Neural-network predictions for known or invented materials (not calculations).

Task: estimate the ML-r²SCAN with HSE06 band edges result for a BaSi6 contact on silicon(001), with O segregated at the interface (remark: this method failed a lab check).
Answer: barrier height ΦBn 0.59 eV

Task: estimate the ML-r²SCAN with HSE06 band edges result for an indium triphosphide contact on aluminum nitride (10-10) (remark: this method failed a lab check).
Answer: barrier height ΦBn 2.34 eV

Q: What does ML-r²SCAN with HSE06 band edges give for an Y3Ge5 contact on boron phosphide (001) (remark: this method failed a lab check)?
A: The barrier height ΦBn is 0.95 eV.

Q: What does ML-r²SCAN with HSE06 band edges give for Zr3In on c-BN(001) (remark: this method failed a lab check)?
A: The barrier height ΦBn is 3.08 eV.